Formula  Symmetry  Method  Interband ε2 (2 eV)
LaY2Co4Ga2  C2/m  ML-r²SCAN  19.6
Ba4PdGa  C2/c  ML-r²SCAN  10.9
MgPd4Al3  P4/mmm  ML-r²SCAN  1.63
Mg2PdZn2  C2/c  ML-r²SCAN  14.5
BaCu2As2  I4/mmm  ML-r²SCAN  7.6
AgZnSn2  Amm2  ML-r²SCAN  22.7
CeZn2  Imma  ML-r²SCAN  20.2
Ca2AgFe3Ge4  P-4m2  ML-r²SCAN  14.7
Ta4CuGe  P4/mcc  ML-r²SCAN  24.5
BaSr2La7Ag2Sn3  Pm  ML-r²SCAN  16.4
Cu15Al4Si  P4/mmm  ML-r²SCAN  4.49
YFe5Ge  I222  ML-r²SCAN  21.5
NdSr2Si2  I4/mmm  ML-r²SCAN  14.4
Y6P2SbS3  C2/m  ML-r2SCAN+rVV10  2.24
YMg4CuSiSnRh2  P3  ML-r²SCAN  16.3
Sc4RhPt2Zn  R-3m  ML-r²SCAN  7.1
Y5Al5As3O11  Pm-3m  ML-r²SCAN  0.587
Y4MnNb2SnIr2  I-4m2  ML-r²SCAN  19.2
Ag2F3  Imm2  ML-r2SCAN+U  0.96
VMn4Sc3  P4/mmm  ML-r²SCAN  12.3
Ca2Co4GeMn3  P-4m2  ML-r²SCAN  19.0
Ca2Ag2Ir3Ge4  Fmmm  ML-r²SCAN  13.9
Ge2RhSi  I-4m2  ML-r²SCAN  18.5
Sc3Ir  Pnma  ML-r²SCAN  17.4